Machine-learning estimates, not calculations

ML-r2SCAN+rVV10 run on Pnma BaCeO3(001) on Fm-3m CaSe(100) finished: ideal work of separation = 0.8 J/m2
ML-r2SCAN+rVV10 run on rock-salt HgPo(110)/cubic NaCl(110) (remark: this method failed a lab check: work of separation) finished: ideal work of separation = 0.2 J/m2
ML-r2SCAN+rVV10 run on La(111) deposited on ZnGa2O4(001) (remark: this method failed a lab check: a work of adhesion's change between two substrates) finished: ideal work of separation = 2 J/m2
ML-r2SCAN+rVV10 run on Fd-3m Bi2Ir2O7(110) on C2/m Ta2Te3(20-1) finished: ideal work of separation = 0.8 J/m2
ML-r2SCAN+rVV10 run on L12 NbRh3(100)/monoclinic Ga2O3(100) (remark: this method failed a lab check: work of separation) finished: ideal work of separation = 1.4 J/m2
ML-r2SCAN+rVV10 run on tetragonal Hf3Si2(100)/orthorhombic Ag3PSe4(110) (remark: this method failed a lab check: work of separation) finished: ideal work of separation = 2.8 J/m2
ML-r2SCAN+rVV10 run on hexagonal C(0001)/rhombohedral MgPSe3(0001) (remark: this method failed a lab check: work of separation) finished: ideal work of separation = 0.3 J/m2
ML-r2SCAN+rVV10 run on tetragonal CuAl2(101)/cubic YH2(110) finished: ideal work of separation = 1.7 J/m2